Predictions of a model fitted to DFT for real and hypothetical materials (not first-principles results)

When the SiC<sub>2</sub>N<sub>4</sub>(100)/SrBi<sub>2</sub>Ta<sub>2</sub>O<sub>9</sub>(100) interface is calculated with ML-r2SCAN+rVV10 with HSE06 band edges, the conduction band offset of the film with respect to the substrate is 2.6 eV.
We ran ML-r2SCAN+rVV10 with HSE06 band edges on the AlN(11-20)/AlSb(111)A interface, lattice match 2 and found that its conduction band offset of the film with respect to the substrate is 1.3 eV.
We ran ML-r2SCAN+rVV10 with HSE06 band edges on the GaP(110)/trigonal GeO<sub>2</sub>(10-10) interface and found that its conduction band offset of the film with respect to the substrate is -0.3 eV.
We ran ML-r2SCAN+rVV10 with HSE06 band edges on I4/mmm Bi2O2Te(101) on F-43m CuI(100), fit 2 and found that its conduction band offset of the film with respect to the substrate is -2.2 eV.
When the CaZrO<sub>3</sub>(100)/Ge(110) interface, lattice match 2 is calculated with ML-r2SCAN+rVV10 with HSE06 band edges, the conduction band offset of the film with respect to the substrate is 0.7 eV.
We ran ML-r2SCAN+rVV10 with HSE06 band edges on the Ge<sub>2</sub>Sb<sub>2</sub>Te<sub>5</sub>(0001)/trigonal Si<sub>3</sub>N<sub>4</sub>(10-10) interface and found that its conduction band offset of the film with respect to the substrate is -4.1 eV.
We ran ML-r2SCAN+rVV10 with HSE06 band edges on the monoclinic BiVO<sub>4</sub>(010)/ZnO(10-10) interface and found that its conduction band offset of the film with respect to the substrate is 0.4 eV.
We ran ML-r2SCAN+rVV10 with HSE06 band edges on the InSe(0001) (P-6m2)/AgScSe<sub>2</sub>(10-10) interface and found that its conduction band offset of the film with respect to the substrate is -0.2 eV.
We ran ML-r2SCAN+rVV10 with HSE06 band edges on Fd-3m Si(110) on R-3m Ba2NF(0001) and found that its conduction band offset of the film with respect to the substrate is -0.7 eV.
When the DyCl<sub>3</sub>(021)/CaMg<sub>2</sub>Sb<sub>2</sub>(0001) interface is calculated with ML-r2SCAN+rVV10 with HSE06 band edges (remark: 4f levels left out), the conduction band offset of the film with respect to the substrate is -1.0 eV.
When the YNiBi(100)/Sb<sub>2</sub>Se<sub>3</sub>(100) interface is calculated with ML-r2SCAN+rVV10 with HSE06 band edges, the conduction band offset of the film with respect to the substrate is 0.0 eV.
We ran ML-r2SCAN+rVV10 with HSE06 band edges on the BaF<sub>2</sub>(110)/MgSc<sub>2</sub>S<sub>4</sub>(110) interface and found that its conduction band offset of the film with respect to the substrate is 2.7 eV.
When F-43m ZnS(110) on P-3m1 Tm2O2S(0001) is calculated with ML-r2SCAN+rVV10 with HSE06 band edges (remark: 4f levels left out), the conduction band offset of the film with respect to the substrate is -0.5 eV.
We ran ML-r2SCAN+rVV10 with HSE06 band edges on the AlInP<sub>2</sub>(112) [zincblende (110)]/ScNbO<sub>4</sub>(110) interface and found that its conduction band offset of the film with respect to the substrate is 0.2 eV.
When the AlGaN<sub>2</sub>(010) [wurtzite (10-10)]/CaTe(100) interface is calculated with ML-r2SCAN+rVV10 with HSE06 band edges, the conduction band offset of the film with respect to the substrate is 0.8 eV.
When the BaCu<sub>2</sub>O<sub>2</sub>(112)/KNdTe<sub>2</sub>(0001) interface is calculated with ML-r2SCAN+rVV10 with HSE06 band edges (remark: 4f levels left out), the conduction band offset of the film with respect to the substrate is 0.1 eV.
When the CaO(100)/hexagonal CuI(10-10) interface is calculated with ML-r2SCAN+rVV10 with HSE06 band edges, the conduction band offset of the film with respect to the substrate is 1.5 eV.
We ran ML-r2SCAN+rVV10 with HSE06 band edges on the CaMg<sub>2</sub>As<sub>2</sub>(0001)/Ar(100) interface and found that its conduction band offset of the film with respect to the substrate is -1.1 eV.
When the RbCaF<sub>3</sub>(100)/RbLuSe<sub>2</sub>(10-14) interface is calculated with ML-r2SCAN+rVV10 with HSE06 band edges, the conduction band offset of the film with respect to the substrate is 0.8 eV.
We ran ML-r2SCAN+rVV10 with HSE06 band edges on the polar orthorhombic ZrO<sub>2</sub>(100)/BaS<sub>3</sub>(101) interface and found that its conduction band offset of the film with respect to the substrate is 0.5 eV.
We ran ML-r2SCAN+rVV10 with HSE06 band edges on the SrF<sub>2</sub>(111)/Ag<sub>3</sub>PSe<sub>4</sub>(010) interface, lattice match 2 and found that its conduction band offset of the film with respect to the substrate is 3.7 eV.
When the TlSe(110)/Sr<sub>2</sub>Si(100) interface, lattice match 2 is calculated with ML-r2SCAN+rVV10 with HSE06 band edges, the conduction band offset of the film with respect to the substrate is -0.6 eV.
We ran ML-r2SCAN+rVV10 with HSE06 band edges on Pmc21 InGaN2(010) [wurtzite (10-10)] on P63mc ZnO(0001)A and found that its conduction band offset of the film with respect to the substrate is 0.1 eV.
We ran ML-r2SCAN+rVV10 with HSE06 band edges on P6322 BaAl2O4(0001) on F-43m AlP(100) and found that its conduction band offset of the film with respect to the substrate is 0.8 eV.
When the NdScO<sub>3</sub>(100)/ScAlN<sub>2</sub>(010) [wurtzite (10-10)] interface is calculated with ML-r2SCAN+rVV10 with HSE06 band edges (remark: 4f levels left out), the conduction band offset of the film with respect to the substrate is -0.1 eV.
When the MgCl<sub>2</sub>(0001)/GdNbO<sub>4</sub>(010) interface is calculated with ML-r2SCAN+rVV10 with HSE06 band edges (remark: 4f levels left out), the conduction band offset of the film with respect to the substrate is 1.1 eV.
When Fm-3m K2Se(110) on P42/nmc ZrO2(001) is calculated with ML-r2SCAN+rVV10 with HSE06 band edges, the conduction band offset of the film with respect to the substrate is -0.3 eV.
When the hexagonal CdSe(0001)A/CaCO<sub>3</sub>(0001) interface is calculated with ML-r2SCAN+rVV10 with HSE06 band edges, the conduction band offset of the film with respect to the substrate is -3.8 eV.
We ran ML-r2SCAN+rVV10 with HSE06 band edges on the RbBr(100)/Pd<sub>3</sub>P<sub>2</sub>S<sub>8</sub>(0001) interface and found that its conduction band offset of the film with respect to the substrate is 3.3 eV.
When the hexagonal BN(0001)/tetragonal BaTiO<sub>3</sub>(110) interface, lattice match 3 is calculated with ML-r2SCAN+rVV10 with HSE06 band edges, the conduction band offset of the film with respect to the substrate is 3.1 eV.
When the SrO(100)/MgSiN<sub>2</sub>(010) interface is calculated with ML-r2SCAN+rVV10 with HSE06 band edges, the conduction band offset of the film with respect to the substrate is -1.7 eV.
We ran ML-r2SCAN+rVV10 with HSE06 band edges on the NaInSe<sub>2</sub>(10-14)/OsSb<sub>2</sub>(010) interface and found that its conduction band offset of the film with respect to the substrate is 0.2 eV.